Estimates for ideal, clean interfaces

Compound, Theory, Separation work [J/m2]
Ta2O5 (100) on a NaRhO2 (0001) substrate, estimated r2SCAN+rVV10, 1.01